{"formula": "MnS2", "sg": "No. 194", "case": "point defect Ca_S", "xc": "ML-DD-RSH-CAM", "remark": "further charges may be stable", "(0/-) defect level above the top of the valence band [eV]": 0.7}
{"formula": "Ba3(BO3)P", "sg": "P63/mmc", "case": "Cs on Ba's site", "xc": "ML-DD-RSH-CAM", "remark": "further charges may be stable", "(0/-) defect level above the top of the valence band [eV]": 0.4}
{"formula": "Mg6Cd2SiSe5S5", "sg": "Pc", "case": "S on Cd's site", "xc": "ML-r²SCAN+rVV10 with HSE06 band edges", "remark": "further charges may be stable", "(0/-) defect level above the top of the valence band [eV]": 1.8}
{"formula": "K2Au2SnS4", "sg": "No. 2", "case": "point defect N_S", "xc": "ML-HSE", "remark": "further charges may be stable", "(0/-) defect level above the top of the valence band [eV]": 1.6}
{"formula": "Sn3O4", "sg": "No. 14", "case": "point defect N_O", "xc": "ML-HSE", "remark": "further charges may be stable", "(0/-) defect level above the top of the valence band [eV]": 0.7}
{"formula": "Cs2GeF6", "sg": "No. 164", "case": "point defect Pt_Ge", "xc": "ML-HSE", "remark": "further charges may be stable", "(0/-) defect level above the top of the valence band [eV]": 5.9}
{"formula": "SrMgP3O2N5", "sg": "No. 14", "case": "point defect O_i", "xc": "ML-DD-RSH-CAM", "remark": "further charges may be stable", "(0/-) defect level above the top of the valence band [eV]": 3.5}
{"formula": "ZnGeAsP", "sg": "No. 9", "case": "point defect Al_Ge", "xc": "ML-HSE", "remark": "further charges may be stable", "(0/-) defect level above the top of the valence band [eV]": 0.0}
{"formula": "Ag2BeGeSe4", "sg": "No. 82", "case": "point defect Sb_Ge", "xc": "ML-r²SCAN with HSE06 band edges", "remark": "further charges may be stable", "(0/-) defect level above the top of the valence band [eV]": 1.4}
{"formula": "SrNH", "sg": "No. 62", "case": "point defect C_N", "xc": "ML-r²SCAN with HSE06 band edges", "remark": "further charges may be stable", "(0/-) defect level above the top of the valence band [eV]": 1.6}
{"formula": "Ca2LaNbO6", "sg": "No. 7", "case": "point defect Mg_La", "xc": "ML-r²SCAN with HSE06 band edges", "remark": "further charges may be stable", "(0/-) defect level above the top of the valence band [eV]": 1.1}
{"formula": "Ba2Ca(BO3)2", "sg": "C2/m", "case": "Si on B's site", "xc": "ML-HSE", "remark": "further charges may be stable", "(0/-) defect level above the top of the valence band [eV]": 3.9}
{"formula": "FeAsS", "sg": "P21/c", "case": "P on S's site", "xc": "ML-r²SCAN with HSE06 band edges", "remark": "further charges may be stable", "(0/-) defect level above the top of the valence band [eV]": 0.5}
{"formula": "BiRuSe", "sg": "No. 14", "case": "point defect Sb_Se", "xc": "ML-r²SCAN with HSE06 band edges", "remark": "further charges may be stable", "(0/-) defect level above the top of the valence band [eV]": 0.0}
{"formula": "Bi2Te2Se", "sg": "No. 166", "case": "point defect O_Bi", "xc": "ML-r²SCAN+rVV10 with HSE06 band edges", "remark": "further charges may be stable", "(0/-) defect level above the top of the valence band [eV]": 0.2}
{"formula": "BaNdGaO4", "sg": "No. 19", "case": "point defect K_Ba", "xc": "ML-r²SCAN with HSE06 band edges", "remark": "further charges may be stable; 4f levels left out", "(0/-) defect level above the top of the valence band [eV]": 1.0}
{"formula": "Cs5PuO6", "sg": "C2/m", "case": "Ba on Cs's site", "xc": "ML-HSE", "remark": "further charges may be stable", "(0/-) defect level above the top of the valence band [eV]": 3.2}
{"formula": "CuVMoTeO8", "sg": "No. 14", "case": "point defect N_O", "xc": "ML-r²SCAN with HSE06 band edges", "remark": "further charges may be stable", "(0/-) defect level above the top of the valence band [eV]": 0.8}
{"formula": "Tl3Bi2CrS6", "sg": "No. 12", "case": "point defect V_Cr", "xc": "ML-HSE", "remark": "further charges may be stable", "(0/-) defect level above the top of the valence band [eV]": 0.1}
{"formula": "PtSeS", "sg": "P-3m1", "case": "Se on Pt's site", "xc": "ML-HSE", "remark": "further charges may be stable", "(0/-) defect level above the top of the valence band [eV]": 1.0}
{"formula": "Ca4UTaGaO11", "sg": "No. 3", "case": "point defect V_O", "xc": "ML-HSE", "remark": "further charges may be stable", "(0/-) defect level above the top of the valence band [eV]": 3.7}
{"formula": "As2Te3", "sg": "No. 165", "case": "point defect Co_Te", "xc": "ML-HSE", "remark": "further charges may be stable", "(0/-) defect level above the top of the valence band [eV]": 0.2}
{"formula": "Li5Bi4Si4O16F", "sg": "No. 82", "case": "point defect V_Si", "xc": "ML-r²SCAN with HSE06 band edges", "remark": "further charges may be stable", "(0/-) defect level above the top of the valence band [eV]": 1.7}
{"formula": "SrCuSeF", "sg": "P4/nmm", "case": "interstitial H", "xc": "ML-HSE", "remark": "further charges may be stable", "(0/-) defect level above the top of the valence band [eV]": 1.3}